{"formula": "amorphous 54.8SiO₂–20.4Y₂O₃–17.8CaO–7Al₂O₃ (mol%)", "xc": "ML-r2SCAN with HSE06's shift", "remark": "a learned potential made the glass; this method failed a lab check", "estimated Tauc band gap [eV]": 6.28}
{"formula": "amorphous 80ZrO₂–20GeO₂ (mol%)", "xc": "ML-r2SCAN with HSE06's shift", "remark": "a learned potential made the glass; this method failed a lab check", "estimated Tauc band gap [eV]": 5.13}
{"formula": "a-Ta₃₀As₃₆Te₁₉S₁₅", "xc": "ML-r2SCAN with HSE06's shift", "remark": "a learned potential made the glass; this method failed a lab check", "estimated Tauc band gap [eV]": 1.60}
{"formula": "a-As₄₅Si₁₄Ge₁₆Se₂₅", "xc": "ML-r2SCAN with HSE06's shift", "remark": "a learned potential made the glass; this method failed a lab check", "estimated Tauc band gap [eV]": 1.05}
{"formula": "a-Ge₆In₁₄Se₈₀", "xc": "ML-r2SCAN with HSE06's shift", "remark": "a learned potential made the glass; this method failed a lab check", "estimated Tauc band gap [eV]": 1.36}
{"formula": "amorphous 45SnO₂–18.3In₂O₃–28.4SiO₂–8.3HfO₂ (mol%)", "xc": "ML-r2SCAN with HSE06's shift", "remark": "a learned potential made the glass; this method failed a lab check", "estimated Tauc band gap [eV]": 3.03}
{"formula": "amorphous Ga8Si9Mg83", "xc": "ML-r2SCAN with HSE06's shift", "remark": "a learned potential made the glass; this method failed a lab check", "estimated Tauc band gap [eV]": 2.07}
{"formula": "a-Sb₈Se₅₄S₃₈", "xc": "ML-r2SCAN with HSE06's shift", "remark": "a learned potential made the glass; this method failed a lab check", "estimated Tauc band gap [eV]": 1.57}
{"formula": "a-Ge₂₀As₈₀", "xc": "ML-r2SCAN with HSE06's shift", "remark": "a learned potential made the glass; this method failed a lab check", "estimated Tauc band gap [eV]": 0.86}
{"formula": "a-Ge₃₇Si₂₄Sb₁₄Te₂₅", "xc": "ML-r2SCAN with HSE06's shift", "remark": "a learned potential made the glass; this method failed a lab check", "estimated Tauc band gap [eV]": 0.47}
{"formula": "amorphous Ge16Te63P21", "xc": "ML-r2SCAN with HSE06's shift", "remark": "a learned potential made the glass; this method failed a lab check", "estimated Tauc band gap [eV]": 0.56}
{"formula": "amorphous 53Ta₂O₅–32Al₂O₃–15Y₂O₃ (mol%)", "xc": "ML-r2SCAN with HSE06's shift", "remark": "a learned potential made the glass; this method failed a lab check", "estimated Tauc band gap [eV]": 4.91}